Machine-learning estimates, not calculations

With ML-estimated r2SCAN+rVV10, we obtain for Ru(0001) on Ti-ended Ti2SC(0001) (211 MAX structure) (remark: this method has passed no lab check, and failed one on pairs that react) an ideal work of separation (W_sep) of 5.33 J m⁻². With ML-estimated r2SCAN+rVV10, we obtain for the tetragonal Ba₂Nb₅O₉ (001)/tetragonal CuMnAs (001) interface a separation work of 1.43 J m⁻². Calculations on the hexagonal C (0001)/tetragonal BaNb₇O₉ (001) interface with ML-estimated r2SCAN+rVV10 yield a separation work of 0.82 J m⁻². With ML-estimated r2SCAN+rVV10, we obtain for the β-Ta₂N (0001)/orthorhombic Ba₅Sb₄ (201) interface (remark: this method failed a lab check: work of separation) a separation work of 2.21 J m⁻². Calculations on the tetragonal Ta₃B₂ (110)/cubic BeSe (110) interface with ML-estimated r2SCAN+rVV10 (remark: this method failed a lab check: work of separation) yield a separation work of 1.94 J m⁻². Calculations on the tetragonal Cu₂CdGeSe₄ (001)/chalcopyrite MgGeP₂ (001) interface with ML-estimated r2SCAN+rVV10 yield a separation work of 0.85 J m⁻². Calculations on the L12 VIr₃ (100)/fluorite ThO₂ (110) interface with ML-estimated r2SCAN+rVV10 (remark: this method failed a lab check: work of separation) yield a separation work of 2.05 J m⁻². With ML-estimated r2SCAN+rVV10, we obtain for F-43m BeTe(110) on Imma Ca3GeO(121) a separation work of 0.81 J m⁻². With ML-estimated r2SCAN+rVV10, we obtain for the L12 NbIr₃ (100)/tetragonal Zr₂Ni (110) interface a separation work of 5.61 J m⁻². With ML-estimated r2SCAN+rVV10, we obtain for the C49 ZrSi₂ (021)/hexagonal Tc (101̄1) interface a separation work of 4.58 J m⁻². Calculations on the orthorhombic ScGe (111)/cubic TiC (100) interface with ML-estimated r2SCAN+rVV10 yield a separation work of 1.79 J m⁻². Calculations on the monoclinic CoGe (100)/trigonal PtSe₂ (0001) interface with ML-estimated r2SCAN+rVV10 yield a separation work of 1 J m⁻². Calculations on the hexagonal NbSe₂ (0001)/B₂₇-TiB (001) interface with ML-estimated r2SCAN+rVV10 yield a separation work of 2.27 J m⁻². Calculations on the rhombohedral PdCoO₂ (011̄2)/orthorhombic CuSbS₂ (001) interface with ML-estimated r2SCAN+rVV10 (remark: this method failed a lab check: work of separation) yield a separation work of 1.11 J m⁻². Calculations on the cubic SrTl (110)/orthorhombic Ag₃Sn (100) interface with ML-estimated r2SCAN+rVV10 yield a separation work of 1.49 J m⁻². Calculations on the tetragonal XeIF₇ (001)/tetragonal SrMoO₄ (001) interface with ML-estimated r2SCAN+rVV10 yield a separation work of 0.22 J m⁻². Calculations on the B2 YAg (111)/cubic MgAu (111) interface with ML-estimated r2SCAN+rVV10 yield a separation work of 2.64 J m⁻². With ML-estimated r2SCAN+rVV10, we obtain for the cubic Fe (100)/trirutile ZnSb₂O₆ (100) interface (remark: this method failed a lab check: work of separation) a separation work of 2.7 J m⁻². With ML-estimated r2SCAN+rVV10, we obtain for the hexagonal Hf (101̄0)/bcc Li (100) interface a separation work of 1.74 J m⁻². With ML-estimated r2SCAN+rVV10, we obtain for the cubic LiZn (100)/tetragonal Ba₃TiS₅ (001) interface (remark: this method failed a lab check: work of separation) a separation work of 0.89 J m⁻². With ML-estimated r2SCAN+rVV10, we obtain for the orthorhombic CaTiO₃ (001)/perovskite CaSnO₃ (001) interface a separation work of 2.99 J m⁻². Calculations on the cubic PbSe (110)/cubic SnTe (100) interface with ML-estimated r2SCAN+rVV10 yield a separation work of 0.44 J m⁻². With ML-estimated r2SCAN+rVV10, we obtain for the CrB-type TaB (001)/orthorhombic As₂O₅ (101) interface (remark: this method failed a lab check: work of separation) a separation work of 4.24 J m⁻². Calculations on P42/mnm MoO2(100) on Pm-3m TbMg(110) with ML-estimated r2SCAN+rVV10 yield a separation work of 3.5 J m⁻².